Estimates, from a fitted model

# ML-estimated mean atomic volume [Å³]; ML-estimated Debye temperature Θ_D [K]
Rb2ZrCuSe4 29.5 173
GdLuSn2Ag2 23.3 251
AgGeCrS4 19.60 271
DySiPt2 17.29 279
Ca9Bi2B6TeO24 12.66 425
Mg2K2Si2S7 23.9 293
Cs2ZnSn3S8 29.1 188
NaNdO2 15.16 401
Ge3Mg3O12V2 10.65 569
K2O8P2TbTl 15.17 330
ZrBr4 (C2/c) 33.2 128
La5Bi3Cl 30.7 171
KRb2LuF6 19.39 257
Na3V2H9C3O2F6 9.86 393
Pr3NbO7 (Pnma) 14.50 415
Cs6Te6As12O55 15.91 295